Machine-learning estimates, not calculations

| Crystal | Method | Remark | Work of separation [J/m²] |
|---|---|---|---|
| hexagonal Ru7B3 (10-10)/tetragonal CuBSe2 (110) interface | surrogate r²SCAN+rVV10 | this method failed a lab check: work of separation | 2.33 |
| F-43m GaAs(100) on Pnma SrHfO3(010) | surrogate r²SCAN+rVV10 | - | 1.4 |
| HfSi2 (101)/Rh (111) interface | surrogate r²SCAN+rVV10 | this method has passed no lab check, and failed one on pairs that react | 4.59 |
| Heusler Co2MnSn (111)/cubic TiN (100) interface | surrogate r²SCAN+rVV10 | - | 3.17 |
| polar orthorhombic hafnia-structured HfO2 (100)/Y (0001) interface | surrogate r²SCAN+rVV10 | this method failed a lab check: a work of adhesion's change between two substrates | 2.3 |
| Pm-3m Sr3BiN(110) on F-43m CuCl(110) | surrogate r²SCAN+rVV10 | - | 1.11 |
| tetragonal CdSnAs2 (101)/trigonal BaZnO2 (10-10) interface | surrogate r²SCAN+rVV10 | - | 0.98 |
| YVO4 (110)/Zr (0001) interface | surrogate r²SCAN+rVV10 | this method failed a lab check: a work of adhesion's change between two substrates | 2.28 |
| rock-salt SrPo (100)/cubic HfO2 (110) interface | surrogate r²SCAN+rVV10 | - | 0.74 |
| tetragonal BaHfN2 (001)/half-Heusler VFeSb (100) interface | surrogate r²SCAN+rVV10 | - | 1.91 |
| tetragonal ZrH2 (101)/hexagonal NbAu2 (10-10) interface | surrogate r²SCAN+rVV10 | - | 3.26 |
| P-3m1 HfSe2(0001) on R-3m AgScO2(0001) | surrogate r²SCAN+rVV10 | - | 0.87 |
| Si-terminated V3Si (111)/CoAl (110) interface | surrogate r²SCAN+rVV10 | this method has passed no lab check, and failed one on pairs that react | 3.74 |
| Pm-3m NbO(100) on Amm2 BaTiO3(100) | surrogate r²SCAN+rVV10 | this method failed a lab check: work of separation | 3.91 |
| cubic YPo (100)/CrB-type TaB (010) interface | surrogate r²SCAN+rVV10 | - | 2.48 |
| bcc Na (110)/tetragonal Mo3B2 (201) interface | surrogate r²SCAN+rVV10 | - | 1.52 |
| TiO2 (101) [I41/amd]/tetragonal PtS (112) interface | surrogate r²SCAN+rVV10 | - | 0.87 |
| LaB6 (111)/Pd (111) interface | surrogate r²SCAN+rVV10 | this method has passed no lab check, and failed one on pairs that react | 2.96 |
| tetragonal Ba2Nb5O9 (001)/trirutile MgSb2O6 (001) interface | surrogate r²SCAN+rVV10 | this method failed a lab check: work of separation | 2.92 |
| zinc-blende AlSb (111)B/orthorhombic CsO (010) interface | surrogate r²SCAN+rVV10 | - | 1.02 |
| hexagonal Ta3AlC2 (0001)/hexagonal LaSeF (10-12) interface | surrogate r²SCAN+rVV10 | this method failed a lab check: work of separation | 1.89 |
| orthorhombic Mo2C (111)/antifluorite Ir2P (100) interface | surrogate r²SCAN+rVV10 | - | 5.21 |
| CsCl-type PrHg (110)/tetragonal Hf5Te4 (110) interface | surrogate r²SCAN+rVV10 | - | 1.32 |
| CsCl-type ThTe (111)/tetragonal CdAs2 (110) interface | surrogate r²SCAN+rVV10 | this method failed a lab check: work of separation | 1.99 |